Learned estimates of DFT results for materials that may not exist (not calculations):

When single-layer WSi2N4 on a ZrN (100) electrode is calculated with ML-r2SCAN+rVV10 with HSE06 band edges (remark: this method failed a lab check), the n-type barrier height is -0.05 eV. When a neutral missing Rh atom in Bi2RhSr [Cmcm, No. 63] (Rh-rich conditions) is calculated with ML-DFT-r2SCAN, the E_form is 0.58 eV. When Hf2ZrO6 [P21/c] is calculated with ML-r2SCAN0 (remark: without LO-TO splitting), the highest-frequency Γ mode without LO–TO splitting is 810 cm-1. We ran ML-r2SCAN+rVV10 on Sr3AlAs3 [Cmce] and found that its average electron effective mass is 0.54 m_0. When the (0 1 1) V2CuSrO7 surface [Pnma, No. 62] (from the bulk band edges) is calculated with ML-DFT-r2SCAN, the valence band maximum below the vacuum level is 6.82 eV. When MnCo3O4 [P2/m, No. 10] is calculated with ML-HSE06, on the structure from r2SCAN+U, the ε_inf is 5.17. We ran ML-DFT-r2SCAN on a Pb contact on In2AsP (001) and found that its interfacial energy γ is 0.51 J/m². We ran ML-RPBE on the (1 0 0) Al2Os3Se5 surface [I-43m, No. 217] and found that its CO adsorption energy (RPBE) is -1.84 eV. We ran ML-DFT-HSE06 on the (001) surface of C36H24Cl4N2O8 [P-1] (from the bulk band edges) and found that its valence band maximum below the vacuum level is 5.79 eV. When Np vacancy in K3NpO4(O2) [P21/c] (in the growth that favours it most) is calculated with ML-r2SCAN with HSE06 band edges (remark: further charges may be stable), the formation energy with the Fermi level at midgap is 5.52 eV. We ran ML-DFT-r2SCAN on Ca2SrAu [P4/mmm] and found that its plasma frequency is 4.04 eV. When HgInZr2P5S13 [P4mm, No. 99] is calculated with ML-DFT-r2SCAN, the ε_inf is 5.84.